crystal & symmetry & theory & Debye sound velocity vD [km/s] \\
\hline
In₃Fe₂Ga₂ & No. 166 & ML-DFT-r2SCAN & 2.36 \\
Na₂La₂SeS₃O₁₆ & No. 2 & ML-DFT-r2SCAN & 2.82 \\
Mn₆SnO₈ & No. 225 & ML-DFT-r2SCAN & 3.78 \\
Rh₄Sn₃Bi & No. 6 & ML-DFT-r2SCAN & 2.38 \\
Al₃SSe₂ & No. 139 & ML-r2SCAN+rVV10 & 3.19 \\
Ni₂CaB₆O₁₂ & No. 12 & ML-DFT-r2SCAN & 4.78 \\
ScMg2CSb & P4/mmm & ML-DFT-r2SCAN & 4.58 \\
K₄Al₃Hf₃O₁₂Br & No. 2 & ML-DFT-r2SCAN & 3.27 \\